# Properties predicted by machine learning for known or invented materials (not simulated directly)

Compound & Space group & Theory & Interband ε2 (0.75 eV) \\
\hline
orthorhombic Fe5 Ge2 Y1 & #71 & ML-DFT-r2SCAN & 48 \\
ZrGaAsIrW & Imm2 & ML-DFT-r2SCAN & 21 \\